ML-r2SCAN meta-GGA gives Ir3Ni12CoMn (P-4m2) a bulk modulus divided by modulus of rigidity of 2.16.

ML-r²SCAN+rVV10 gives Ca4GeS5 (I4) a band gap pressure coefficient of -94 meV/GPa.

ML-r2SCAN meta-GGA predicts that Ta2W2RbNa2O12 (Cm) has a total density of states (TDOS) at E_F of 0.127 per eV per atom.

ML-r²SCAN+rVV10 shifted to the HSE06 gap gives AgGdTe2 (P-42_1m) a direct absorption onset at α = 1 μm⁻¹ of 1.83 eV.

ML-r2SCAN meta-GGA predicts that Fe5MnGe2 (I4/mmm) has an imaginary part of the dielectric function at 633 nm of 22.3.

ML-r²SCAN+U gives Ga3BiO4 (Pm-3n) an ε_2 at 5 eV excluding the intraband (Drude) term of 2.51.

ML-r2SCAN meta-GGA predicts that AgPd6Mo (P4/mmm) has a DOS(E_F) of 0.473 per eV per atom.

ML-r2SCAN meta-GGA predicts that AgPd2O6 (P-6m2) has a reflectivity (550 nm) of 35.1 %.

ML-r²SCAN+rVV10 gives BeHgTeSO8 (F-43m) (at 300 K) a percentage of κ_lat carried by phonon coherences of 17.8.

ML-r2SCAN meta-GGA predicts that Ru4Pd3FeZn2Ti3 (R-3m) has a lowest plasmon energy of 12.1 eV.

ML-r2SCAN meta-GGA predicts that AuMo2Nb3 (P4/mmm) has an ε_2 at 0.5 eV excluding the intraband (Drude) term of 86.

ML-r²SCAN+rVV10 gives amorphous Si58B25Ge9P8 oxide (remark: a learned potential made the glass) an average cation coordination of 3.76.

ML-r2SCAN meta-GGA predicts that Sc2Li2Sr2Se3S3 (P2_1/m) has a max. polar LO freq. of 436 cm-1.

ML-r²SCAN+rVV10 gives InYLa2N (P4/mmm) a transverse elastic wave velocity v_t of 2.81 km/s.

ML-r²SCAN and r²SCAN+rVV10 gives CW2O8 (P-3m1) a below-bandgap Fresnel reflectance of 0.111.

ML-r2SCAN meta-GGA predicts that IrPtBi (C2/m) has an ε_2 at 0.75 eV excluding the intraband (Drude) term of 50.5.